Learned estimates of DFT results for real and hypothetical materials:

Compound	Method	Remark	Result
InAlAs (31.25% In)/GaAsSb (50% Sb) heterojunction grown on Ge(110)	ML-HSE06 + spin-orbit coupling	this method failed a lab check	barrier height for holes going from In0.3125Al0.6875As to GaAs0.5Sb0.5 -0.88 eV
AlAsSb (50% Sb)/In0.625Al0.1875Ga0.1875As heterojunction grown on GaAs(001)	ML-HSE06 + spin-orbit coupling	this method failed a lab check	barrier height for holes going from AlAs0.5Sb0.5 to In0.625Al0.1875Ga0.1875As 0.11 eV
GaAs/AlGaAs (75% Al) heterojunction grown on InP(001)	ML-HSE06 + spin-orbit coupling	this method failed a lab check	barrier height for holes going from GaAs to Al0.75Ga0.25As 0.43 eV
Zn0.75Cd0.25S0.75Te0.25/AlAs heterojunction grown on GaAs(001)	ML-HSE06 + spin-orbit coupling	this method failed a lab check	barrier height for holes going from Zn0.75Cd0.25S0.75Te0.25 to AlAs -0.25 eV